ML estimates for real and hypothetical materials (not simulated directly):

Task: estimate the ML-r²SCAN result for Cu3Mn2Nb3Ta4Ti4 [P4/mmm, No. 123].
Answer: E_f -0.02 eV atom⁻¹

Task: estimate the ML-r²SCAN result for amorphous Ni0.61Al0.39 (remark: a learned potential made the glass).
Answer: ΔE_f -0.40 eV atom⁻¹

Q: What does ML-r²SCAN give for amorphous S66Lu28Sn3Zr3 oxide (remark: a learned potential made the glass)?
A: The static dielectric constant is 6.99.

Q: What does ML-r²SCAN+rVV10 with HSE06 band edges give for Im-3m Na(110) on I-42m NiSi3P4(102) (remark: this method failed a lab check)?
A: The Φ_Bn is 0.49 eV.

Q: What does ML-r²SCAN with HSE06 band edges give for F on Se's site in PtSnSe [Pca21] (in the growth that favours it most) (remark: further charges may be stable)?
A: The midgap formation energy is 1.06 eV.

Task: estimate the ML-r²SCAN+rVV10 result for P4/mmm Ba2Nb5O9 (001)/Pm-3m TiRe (110) (remark: this method failed a lab check).
Answer: separation work 2.34 J/m²

Task: estimate the ML-HSE06 result for Ag3As4Li4Na4Rb [P1, No. 1].
Answer: predicted energy band gap 1.13 eV

Q: What does ML-r²SCAN give for amorphous P83Pb9Nb8 oxide (remark: a learned potential made the glass)?
A: The static dielectric constant is 7.9.

Q: What does ML-r²SCAN with hybrid band edges give for an a-Ta0.6Zr0.4O2.3 gate dielectric on 4H-SiC (remark: a learned potential made the glass; this method failed a lab check)?
A: The ΔE_c (Ta0.6Zr0.4O2.3 minus 4H-SiC) is 0.33 eV.

Q: What does ML-r²SCAN give for the a-HfO2–IrPd interface, with 4.5 interfacial O atoms per nm² (remark: a learned potential made the glass)?
A: The work of adhesion W_ad for rigid separation is 2.13 J/m².

Q: What does ML-r²SCAN give for the (0001) surface of Zr2InSi2 [P-6m2]?
A: The surface energy per unit area is 0.69 J/m².

Q: What does ML-r²SCAN+rVV10 give for Ra16S3Se12Te [P-1, No. 2]?
A: The m_h* is 1.40 m0.

Task: estimate the ML-r²SCAN with HSE06 band edges result for GaN (000-1) covered by ScRh3 (remark: this method failed a lab check).
Answer: Φ_Bn 0.17 eV

Q: What does ML-r²SCAN+rVV10 give for the (110) CoPt2Te6 surface [C2/m, No. 12]?
A: The vacuum work function is 4.91 eV.

Q: What does ML-r²SCAN+rVV10 with HSE06 band edges give for Y replacing Al (Y_{Al}) in Al2CuLiS4 [Cmc21, No. 36] (remark: further charges may be stable)?
A: The (0/−) defect level above the top of the valence band is 3.08 eV.

Task: estimate the ML-r²SCAN+rVV10 result for the (01-15) HfNa3Se8Y3 surface [R-3m, No. 166].
Answer: valence band maximum below the vacuum level 5.38 eV

Task: estimate the ML-r²SCAN result for the a-HfSiO4–crystalline Pt3Ti interface (remark: a learned potential made the glass).
Answer: work of adhesion W_ad for rigid separation 1.89 J/m²

Q: What does ML-r²SCAN give for amorphous SiCNH (atomic ratio Si:C:N:H = 48:36:12:4, 2.191 g/cm3) (remark: a learned potential made the glass)?
A: The static dielectric constant is 9.9.

Q: What does ML-DD-RSH-CAM give for vanadium replacing Zr in CaGeO5Zr [P-1, No. 2] (remark: further charges may be stable)?
A: The (+/0) defect level above the top of the valence band is 2.38 eV.

Q: What does ML-r²SCAN with HSE06 band edges give for an O interstitial (O_{i}) in C3O9Tb2 [I213, No. 199] (in the growth that favours it most) (remark: further charges may be stable)?
A: The midgap formation energy is 2.59 eV.

Q: What does ML-r²SCAN give for BiO3Sr2 [Pnn2, No. 34]?
A: The bulk modulus K is 60 GPa.

Q: What does ML-r²SCAN give for BiIr3Zn2 [P6/mmm, No. 191]?
A: The predicted energy band gap is 0.00 eV.

Task: estimate the ML-r²SCAN result for the (011) Ag2Co9Sr3 surface [Immm, No. 71].
Answer: surface energy per unit area 0.90 J/m²

Task: estimate the ML-HSE06+SOC result for Al0.4375Ga0.5625As0.4375Sb0.5625/In0.625Al0.375As0.25P0.75 on InP(001) (remark: this method failed a lab check).
Answer: band offset VBM(Al0.4375Ga0.5625As0.4375Sb0.5625) − VBM(In0.625Al0.375As0.25P0.75) 0.71 eV